# Learned estimates of DFT results for known or invented materials

I1 Na3 O6 Rb2 (No. 12) was studied in ML-r2SCAN, where its energy offset of the second conduction band from the first equals 3.29 eV.
Within ML-r2SCAN+rVV10, ZnGa2SSe3 (P1) is found to have an energy offset of the second conduction band from the first of 0.84 eV.
Within ML-r2SCAN+rVV10, Se7H4ClFRu (P21/c) is found to have an energy offset of the second conduction band from the first of 0.01 eV.
In1 Mg2 Nb1 O6 (No. 14) was studied in ML-r2SCAN, where its energy offset of the second conduction band from the first equals 0.15 eV.
Al1 Ga1 S3 (No. 36) was studied in ML-r2SCAN+rVV10, where its energy offset of the second conduction band from the first equals 0.19 eV.
La4 Li1 O8 Rb3 (No. 2) was studied in ML-r2SCAN, where its energy offset of the second conduction band from the first equals 0.35 eV.
C₁₄H₁₄IN₃O₂ (No. 2) was studied in ML-r2SCAN+rVV10, where its energy offset of the second conduction band from the first equals 0.07 eV.
F5 H2 N1 Sc2 (No. 5) was studied in ML-r2SCAN, where its energy offset of the second conduction band from the first equals 0.13 eV.
Within ML-r2SCAN+rVV10, Ca7 S8 Sr1 (No. 44) is found to have an energy offset of the second conduction band from the first of 0.14 eV.
Within ML-r2SCAN+rVV10, Br7 Ta3 Te1 (No. 82) is found to have an energy offset of the second conduction band from the first of 0.64 eV.
Ba1 P2 Sn2 (No. 154) was studied in ML-r2SCAN, where its energy offset of the second conduction band from the first equals 0.09 eV.
Within ML-r2SCAN, Ca7 Cl34 Rb2 Ta6 Tl4 (No. 2) is found to have an energy offset of the second conduction band from the first of 0.01 eV.
Au1 Li1 P2 (No. 9) was studied in ML-r2SCAN, where its energy offset of the second conduction band from the first equals 1.03 eV.
Within ML-r2SCAN, Cd1 P8 Sb2 Sr3 (No. 167) is found to have an energy offset of the second conduction band from the first of 0.05 eV.
Cl8 H2 Li1 Sb1 (No. 12) was studied in ML-r2SCAN+rVV10, where its energy offset of the second conduction band from the first equals 3.04 eV.
Cs1 K1 O1 (No. 129) was studied in ML-r2SCAN+rVV10, where its energy offset of the second conduction band from the first equals 0.38 eV.
Within ML-r2SCAN, Al4 Au5 La5 N20 Sc6 (No. 63) is found to have an energy offset of the second conduction band from the first of 0.08 eV.
Within ML-r2SCAN, Sr2Ca2SbPO (Pc) is found to have an energy offset of the second conduction band from the first of 0.38 eV.
Ac1 Pa1 Pb2 Se6 (No. 146) was studied in ML-r2SCAN+rVV10, where its energy offset of the second conduction band from the first equals 0.08 eV.
Within ML-r2SCAN+rVV10, C₁₀H₁₀Br₄N₆Zn (No. 36) is found to have an energy offset of the second conduction band from the first of 0.00 eV.
Within ML-r2SCAN+rVV10, Ba3 S2 Te1 (No. 164) is found to have an energy offset of the second conduction band from the first of 1.49 eV.
F12 Rh1 Sb2 (No. 2) was studied in ML-r2SCAN+rVV10, where its energy offset of the second conduction band from the first equals 1.65 eV.
Within ML-r2SCAN+rVV10, Ce1 Mn2 S5 Zn1 (No. 36) is found to have an energy offset of the second conduction band from the first of 0.01 eV.
Within ML-r2SCAN+U+rVV10, C2H8N2O7V2Mg2 (P21) is found to have an energy offset of the second conduction band from the first of 0.00 eV.